Surrogate-model predictions

cubic Ba3SnO(100)/orthorhombic IrSi(011) interface by estimated r²SCAN+rVV10 -> ideal work of separation (W_sep) 2.09 J/m^2
cubic AuZn(100)/cubic YMg(110) interface by estimated r²SCAN+rVV10 -> ideal work of separation (W_sep) 3.18 J/m^2
hexagonal Nb3Te4(10-10)/anticotunnite Cs2S(100) interface by estimated r²SCAN+rVV10 (remark: this method failed a lab check: work of separation) -> ideal work of separation (W_sep) 1.07 J/m^2
anti-ThCr2Si2-type Gd2BiO2(001)/β-CdUO4(010) interface by estimated r²SCAN+rVV10 (remark: this method failed a lab check: work of separation) -> ideal work of separation (W_sep) 2.7 J/m^2
tetragonal Ti5Te4(110)/orthorhombic V3B4(001) interface by estimated r²SCAN+rVV10 -> ideal work of separation (W_sep) 2.36 J/m^2
Fddd Sc2Se3(001) on C2/m As2Te3(100) by estimated r²SCAN+rVV10 -> ideal work of separation (W_sep) 0.26 J/m^2
orthorhombic TiGe2(010)/orthorhombic Zr3AlN(001) interface by estimated r²SCAN+rVV10 -> ideal work of separation (W_sep) 2.59 J/m^2
orthorhombic VB(010)/trigonal Ta2C(0001) interface by estimated r²SCAN+rVV10 -> ideal work of separation (W_sep) 6.09 J/m^2
tetragonal TiAlN2(110) [rock salt (100)]/bct In(110) interface by estimated r²SCAN+rVV10 -> ideal work of separation (W_sep) 0.83 J/m^2
Na(110) on MgO(001) (rock salt structure) by estimated r²SCAN+rVV10 (remark: this method failed a lab check: a work of adhesion's change between two substrates) -> separation work 0.21 J/m^2
tetragonal SrNb4O6(001)/rhombohedral KErTe2(10-14) interface by estimated r²SCAN+rVV10 (remark: this method failed a lab check: work of separation) -> ideal work of separation (W_sep) 0.99 J/m^2
hexagonal YGa2(10-11)/orthorhombic Cu3Ge(001) interface by estimated r²SCAN+rVV10 -> ideal work of separation (W_sep) 2.23 J/m^2
hexagonal Ho(10-11)/L12 TmIn3(110) interface by estimated r²SCAN+rVV10 -> ideal work of separation (W_sep) 2.47 J/m^2
cubic ZnS(110)/tetragonal CuAlS2(101) interface by estimated r²SCAN+rVV10 -> ideal work of separation (W_sep) 0.45 J/m^2
tetragonal BaNb4O6(001)/cubic GaSb(100) interface by estimated r²SCAN+rVV10 (remark: this method failed a lab check: work of separation) -> ideal work of separation (W_sep) 1.18 J/m^2
orthorhombic P(010)/B3 BeTe(110) interface by estimated r²SCAN+rVV10 -> ideal work of separation (W_sep) 0.22 J/m^2
MgCu2-type YPt2(100)/trigonal SiTe2(0001) interface by estimated r²SCAN+rVV10 -> ideal work of separation (W_sep) 2.09 J/m^2
fcc Cu(110)/tetragonal TaMoN(001) interface by estimated r²SCAN+rVV10 -> ideal work of separation (W_sep) 1.97 J/m^2
monoclinic Ni5Ge3(110)/α-Tl(10-10) interface by estimated r²SCAN+rVV10 -> ideal work of separation (W_sep) 1.74 J/m^2
Pm-3m MgPd(100) on P63/mmc C(0001) by estimated r²SCAN+rVV10 -> ideal work of separation (W_sep) 0.73 J/m^2
face-centered cubic Pd(100)/rhombohedral La4Ti3O12(0001) interface by estimated r²SCAN+rVV10 (remark: this method failed a lab check: work of separation) -> ideal work of separation (W_sep) 1.17 J/m^2
Na(110) on top of WSi2(101) (molybdenum disilicide type) by estimated r²SCAN+rVV10 (remark: this method has passed no lab check, and failed one on pairs that react) -> separation work 1.57 J/m^2
P6422 TaSi2(10-11) on C2/m BiSe2(10-1) by estimated r²SCAN+rVV10 (remark: this method failed a lab check: work of separation) -> ideal work of separation (W_sep) 1.81 J/m^2
orthorhombic FeB(001)/orthorhombic perovskite KNbO3(100) interface by estimated r²SCAN+rVV10 (remark: this method failed a lab check: work of separation) -> ideal work of separation (W_sep) 0.57 J/m^2